ML-HSE06 gives Ba24Cr7MoO48 (space group Fm-3m) an estimated band-gap energy of 1.35 eV.

ML-r2SCAN predicts that melt-quenched amorphous Si<sub>0.74</sub>La<sub>0.24</sub>Al<sub>0.02</sub>O<sub>x</sub>N<sub>y</sub> (N/(N+O) = 0.35) (remark: a learned potential made the glass) has a formation energy E<sub>f</sub> of -2.41 eV per atom.

ML-HSE06 predicts that PrCl₂F (space group P6₃/mmc, no. 194) (remark: 4f levels left out) has an estimated band-gap energy of 6.04 eV.

ML-r2SCAN with HSE06 band edges gives the VB<sub>2</sub>/ZnO(10-10) metal-semiconductor junction (remark: this method failed a lab check) an n-type Schottky barrier height of -0.08 eV.

ML-r2SCAN predicts that a (0001) slab of FIPtRhSe<sub>2</sub> (space group P312) has a workfunction of 5.91 eV.

ML-r2SCAN+rVV10 predicts that La<sub>3</sub>SbSi<sub>2</sub> (space group Immm) has a shear modulus of 35.3 GPa.

ML-HSE06 gives a Sb vacancy defect (Vac<sub>Sb</sub>) in AlGaSb<sub>2</sub> (space group R3m) (remark: further charges may be stable) a (0/+1) thermodynamic transition level above the valence band edge of 0.43 eV.

ML-r2SCAN with HSE06's shift gives melt-quenched amorphous Sr<sub>0.88</sub>Si<sub>0.07</sub>B<sub>0.05</sub>O<sub>x</sub>N<sub>y</sub> (N/(N+O) = 0.54) (remark: a learned potential made the glass; this method failed a lab check) an estimated Tauc band gap of 2.39 eV.